compound & space group & functional & B0 [GPa] \\
\hline
MnNi3Cu4 & C2/m & ML-r2SCAN & 175 \\
P3TlAs & I4/mmm & ML-r2SCAN & 28 \\